Estimated by a model fitted to DFT

monoclinic ZrO2, C-on-O substitution next to Se at a site normally held by O; surrogate HSE06 (remark: shallow levels aren't counted); transition level for +6/+4 relative to the VBM 2.54 eV
zinc-blende GaAs, complex of Se substituting for As and the Ga vacancy; ML-predicted HSE06 (remark: shallow levels aren't counted); position of the -1/-2 level above the VBM 0.45 eV
α-Al2O3 (R-3c), O_i defect with C substituting for O as its nearest neighbour; ML-estimated HSE06 (remark: shallow levels aren't counted); ε(+2/+1) − E_V 3.01 eV
monoclinic HfO2 (P21/c), Sc on the Hf sublattice in the first coordination shell of a single As atom replacing O; ML-estimated HSE06 (remark: shallow levels aren't counted); transition level above valence band (0/-2) 2.78 eV
wurtzite GaN (P63mc), Li_i defect in the first coordination shell of one C atom in an interstitial position; ML-estimated HSE06 (remark: shallow levels aren't counted); +3/+2 level relative to the VBM 0.63 eV
hafnon, HfSiO4, Sc_Si-Sr_Hf complex; ML-estimated HSE06 (remark: shallow levels aren't counted); thermodynamic charge transition level (-2/-3) from the valence band 1.79 eV
zinc-blende InP (F-43m), La_In substitutional defect and P substituting for In on neighbouring sites; surrogate HSE06 (remark: shallow levels aren't counted); +1/0 level relative to the VBM 1 eV
bixbyite Sc2O3, nearest-neighbor pair of a Lu atom occupying a Sc site and B on the Sc site; surrogate HSE06 (remark: shallow levels aren't counted); ε(0/-2) referenced to the valence band edge 5.32 eV
wurtzite AlN, interstitial K next to interstitial Na; estimated HSE06 (remark: shallow levels aren't counted); location of ε(+2/0) above the valence band edge 4.72 eV
diamond cubic Si (Fd-3m), nearest-neighbor pair of Zr in place of one Si atom and Cl at a Si site; ML-predicted HSE06 (remark: shallow levels aren't counted); +2/+1 thermodynamic level (from VBM) 0.42 eV
rock-salt MgO, complex of Ti occupying one Mg site and a single O atom replacing Mg at nearest-neighbour separation; surrogate HSE06 (remark: shallow levels aren't counted); location of ε(+1/0) above the valence band edge 3.83 eV
wurtzite BeO (P63mc), one Zr atom in place of a host Be atom immediately neighbouring the Be vacancy; ML-HSE06 (remark: shallow levels aren't counted); location of ε(+1/0) above the valence band edge 1.42 eV